Estimates, from a fitted model

For each compound: ML-estimated band gap [electronvolts]; ML-estimated thermal conductivity κ [W/(m K)]
Bi0.46Sb1.54Se2.7O0.3: 0.83 0.59
Bi2Mo0.93W0.07O6: 2.55 1.9
DyEuMo0.4W0.6O6: 3.26 2.7
In2Na2SiSe6: 2.64 0.9
Cd0.73Zn0.27O: 2.56 5.6
WBi3Br3O6: 2.59 0.9
RbGaCd2S4: 2.84 1.6
ZnRb2Ge3Te8: 1.08 0.64
Ag2Ge2Mg2.7Be0.3S8: 2.87 0.77
AlY3S6: 3.09 1.9
Cu12Si17B8O58: 3.66 5.7
EuS0.96Se0.04: 1.74 3.0
Cd2Tl5I4Br5: 2.89 0.27
Al0.1Ga1.9S3: 3.10 2.2
Cs0.95Rb0.05Cl: 8.06 0.75
CsPbBr2.74Cl0.26: 2.38 0.25
Li1.3K0.7PtO3: 1.97 4.0
MgAg2Si0.1Sn0.9Se4: 1.63 0.57
YAsSe2O8: 4.78 2.1
Cd0.7Ca0.3Se: 2.32 1.7
PdNdO2: 1.38 16
GaSb0.78Bi0.22: 0.30 6.9
BN0.97S0.03: 5.64 150
Tl3NbTe4: 1.13 0.37